Estimates, from a fitted model

# ML-estimated transverse sound velocity [km/s]; ML-estimated energy of formation [eV atom⁻¹]; ML-estimated Debye temperature [K]
Y3Si2 | 3.52 -0.85 368
Co2MnSn0.4Sb0.6 | 2.93 -0.19 367
Si0.2175Ge0.6525Al0.05Sb0.08Te | 1.78 -0.20 199
HfBr0.2F3.8 | 2.52 -3.88 330
Ag2Se0.95O0.05 | 1.24 -0.13 152